Values estimated by a neural network for materials that may not exist (not simulated directly).

ML-r²SCAN run on Ir-doped Pd at 900 K finished: free energy of solute segregation to grain boundaries = -0.13 eV
ML-r²SCAN run on In in Mo at 550 K finished: free energy of solute segregation to grain boundaries = -0.94 eV
ML-r²SCAN run on Re in Cu at 500 K finished: free energy of solute segregation to grain boundaries = -0.26 eV
ML-r²SCAN run on N-doped Pd at 500 K finished: free energy of solute segregation to grain boundaries = -0.39 eV
ML-r²SCAN run on Ba-doped Co at 550 K finished: free energy of solute segregation to grain boundaries = -2.21 eV
ML-r²SCAN run on Sb in W at 500 K finished: free energy of solute segregation to grain boundaries = -1.84 eV
ML-r²SCAN run on Mn-doped Cu at 800 K finished: free energy of solute segregation to grain boundaries = -0.23 eV
ML-r²SCAN run on H-doped Co at 400 K finished: free energy of solute segregation to grain boundaries = -0.25 eV
ML-r²SCAN run on V-doped Co at 400 K finished: free energy of solute segregation to grain boundaries = -0.19 eV
ML-r²SCAN run on Sc-doped Cu at 550 K finished: free energy of solute segregation to grain boundaries = -0.83 eV
ML-r²SCAN run on F-doped Ir at 600 K finished: free energy of solute segregation to grain boundaries = -1.54 eV
ML-r²SCAN run on Be-doped Ir at 600 K finished: free energy of solute segregation to grain boundaries = -0.68 eV
ML-r²SCAN run on S-doped Ti at 850 K finished: free energy of solute segregation to grain boundaries = -0.47 eV
ML-r²SCAN run on Cd-doped W at 400 K finished: free energy of solute segregation to grain boundaries = -1.47 eV
ML-r²SCAN run on Te-doped Mo at 400 K finished: free energy of solute segregation to grain boundaries = -1.39 eV
ML-r²SCAN run on Pb-doped Ag at 600 K finished: free energy of solute segregation to grain boundaries = -0.30 eV
ML-r²SCAN run on Tc in Au at 650 K finished: free energy of solute segregation to grain boundaries = -0.10 eV
ML-r²SCAN run on Ba-doped Ru at 750 K finished: free energy of solute segregation to grain boundaries = -1.90 eV
ML-r²SCAN run on P-doped Rh at 450 K finished: free energy of solute segregation to grain boundaries = -1.51 eV
ML-r²SCAN run on Cl-doped Pd at 600 K finished: free energy of solute segregation to grain boundaries = -0.86 eV
ML-r²SCAN run on Y-doped Ni at 700 K finished: free energy of solute segregation to grain boundaries = -1.68 eV
ML-r²SCAN run on C-doped Al at 900 K finished: free energy of solute segregation to grain boundaries = -0.45 eV
ML-r²SCAN run on Hf-doped Pt at 450 K finished: free energy of solute segregation to grain boundaries = -0.09 eV
ML-r²SCAN run on Tl-doped Ru at 550 K finished: free energy of solute segregation to grain boundaries = -0.97 eV
ML-r²SCAN run on Rh-doped Pd at 550 K finished: free energy of solute segregation to grain boundaries = -0.11 eV
ML-r²SCAN run on Y-doped Rh at 650 K finished: free energy of solute segregation to grain boundaries = -1.19 eV
ML-r²SCAN run on Pd in Al at 550 K finished: free energy of solute segregation to grain boundaries = -0.38 eV
ML-r²SCAN run on Ti-doped Ta at 400 K finished: free energy of solute segregation to grain boundaries = -0.41 eV
ML-r²SCAN run on Pb-doped Pt at 550 K finished: free energy of solute segregation to grain boundaries = -0.59 eV
ML-r²SCAN run on C-doped Rh at 900 K finished: free energy of solute segregation to grain boundaries = -0.72 eV
ML-r²SCAN run on In-doped Al at 850 K finished: free energy of solute segregation to grain boundaries = -0.49 eV
ML-r²SCAN run on S-doped Cu at 400 K finished: free energy of solute segregation to grain boundaries = -1.04 eV